Estimates, from a fitted model

# ML-estimated enthalpy of formation [eV atom⁻¹]; ML-estimated Young's modulus [GPa]; ML-estimated melting point T_m [K]; ML-estimated volume per atom V₀ [Å³]
Li-Zn compound LiZn₃: -0.20, 102, 859, 14.7
tricalcium diarsenide: -1.28, 61, 1797, 28
scandium tungsten oxide (Sc₂W₂O₉): -2.91, 169, 1861, 12.0
Lu-Pt compound LuPt₄: -0.72, 218, 2281, 16.8
Co-V compound CoV: -0.18, 187, 1771, 12.2
Ge3 O8 Pt2: -1.42, 186, 1386, 11.4
Ba1 H11 In3 O11: -1.47, 64, 870, 9.8
niobium bromide (NbBr): -0.70, 47.1, 1167, 23
Tc₂N₀.₂₁O₆.₇₉: -1.35, 38.9, 631, 15.1
Pt-Ni compound PtNi₂: -0.09, 219, 1733, 12.5
Ce-Ga compound Ce₃Ga: -0.39, 53, 1061, 28
Cl2 Cr1 O10 Sc5 Si1: -3.35, 155, 2074, 13.0
V-Pd-Pb compound V₆PdPb: -0.10, 165, 1584, 14.8
Co5Ge3: -0.20, 203, 1326, 12.1
lithium thallium telluride (LiTlTe₂): -0.52, 23.3, 736, 30
gadolinium manganese oxide (Gd₂Mn₂O₇): -2.88, 247, 2003, 11.3